At the ML-DFT (r2SCAN) level, Au4GaNi15 (P4/mmm) shows a theoretical density of 12.0 g/cm^3.

According to ML-r2SCAN+rVV10, Cl5LiNp (C2/c) has a theoretical density of 3.50 g/cm^3.